Machine-learning estimates, not calculations

Q: What does ML-estimated r2SCAN+rVV10 give for Pd(111) on SrVO3(110) (cubic perovskite structure) (remark: this method has passed no lab check, and failed one on pairs that react)?
A: The W_sep is 1.3 J m-2.

Q: What does ML-estimated r2SCAN+rVV10 give for Fm-3m ZrO2(110) on I4/mmm Th2N2Te(103)?
A: The W_sep is 1.47 J m-2.

Q: What does ML-estimated r2SCAN+rVV10 give for P63/mmc LaSeF(10-10) on I4/mmm Ba2SnO4(001)?
A: The W_sep is 0.76 J m-2.

Task: estimate the ML-estimated r2SCAN+rVV10 result for rock-salt LiF(100) on tetragonal Ba2CaWO6(001).
Answer: W_sep 0.62 J m-2

Task: estimate the ML-estimated r2SCAN+rVV10 result for bcc Cs(110) on orthorhombic Ca2Ga2O5(010) (remark: this method failed a lab check: work of separation).
Answer: W_sep 0.9 J m-2

Task: estimate the ML-estimated r2SCAN+rVV10 result for Pnma Sb2Se3(101) on Pnma CaSnO3(001).
Answer: W_sep 0.57 J m-2

Task: estimate the ML-estimated r2SCAN+rVV10 result for α-Ga(111) on tetragonal MgF2(110) (remark: this method failed a lab check: work of separation).
Answer: W_sep 0.5 J m-2

Task: estimate the ML-estimated r2SCAN+rVV10 result for tetragonal WSi2(110) on fluorite-type NiSi2(111).
Answer: W_sep 2.55 J m-2